Machine-learning estimates, not calculations

Im-3m K(100) on Fd-3m NdMg2(100) by ML-estimated r2SCAN+rVV10 => work of separation 0.68 J/m²
cubic FeNi3 (111)/rhombohedral Ca2PI (0001) by ML-estimated r2SCAN+rVV10 (remark: this method failed a lab check: work of separation) => work of separation 0.49 J/m²
P6/mmm ThNi2(10-10) on Pbcn W2C(101) by ML-estimated r2SCAN+rVV10 => work of separation 4.97 J/m²
rhombohedral MoB2 (01-12)/zinc-blende ZnTe (110) by ML-estimated r2SCAN+rVV10 (remark: this method failed a lab check: work of separation) => work of separation 1.2 J/m²